A fitted model's guesses for possibly hypothetical materials (not calculations)

| formula | space group | case | theory | remark | result |
|---|---|---|---|---|---|
| MgP2 | No. 194 | (0001) slab, from the bulk band edges | ML-r2SCAN+rVV10 | - | electron affinity χ 3.97 eV |
| BaSi7P10 | P1 | O on P's site, in the growth that favours it most | ML-r2SCAN with HSE06 band edges | further charges may be stable | formation energy E_f of the defect with charge +1 for a Fermi level at the top of the valence band -0.20 eV |
| La2GaRh4W | I4/mmm | - | ML-r²SCAN | - | elastic stiffness C33 169 GPa |
| MoUO5 | No. 17 | - | ML-r2SCAN+U shifted to the HSE06 gap | - | double refraction for 589 nm light 0.46 |
| BiSrO2I | No. 63 | - | ML-r²SCAN | - | K/μ 1.85 |
| Al8Cu31K8O32 | No. 1 | - | ML-r²SCAN | - | mean atomic volume 13.8 Å3/atom |
| Cr8HgPb7O32 | No. 1 | - | ML-r²SCAN | - | n-type DOS effective mass 7.5 m_e |
| NiCu6 | No. 139 | - | ML-r²SCAN | - | reflectivity (550 nm) 67.6 % |
| Tl4InSb5 | R3m | neutral In vacancy, In-rich | ML-r2SCAN+rVV10 | - | formation energy before geometry optimization 2.46 eV |
| SnCdP14 | No. 62 | - | ML-r²SCAN | - | vibrational contribution to the free energy at 200 K 32.3 meV atom⁻¹ |
| Pt6Cu2Zn2Zr | No. 143 | - | ML-r²SCAN | - | reflectance R(λ_dip) 52.7 % |
| Tl2HgNpBr8 | P2/m | - | ML-r2SCAN+rVV10 | - | hole DOS mass m_dh 2.00 m_e |